Predictions of a model fitted to DFT

When Sn4As3 on GaN(10-10) is calculated with ML-r2SCAN with HSE06 band edges (remark: this method failed a lab check), the electron barrier is 0.92 eV.

We ran ML-r2SCAN+U on BCr₂O₆ (P4₂/mnm) and found that its plasma frequency is 1.31 eV.

We ran ML-r2SCAN+rVV10 with HSE06 band edges on Pnma SnS(100) on Pnma GdAlO3(001) (remark: 4f levels left out) and found that its valence offset (film less substrate) is 3.04 eV.

We ran ML-r2SCAN+rVV10 on Fd3̄m Si(111) on top of Fm3̄m TiC(100), fit 2 (remark: this method failed a lab check) and found that its work of separation is 2.43 J/m².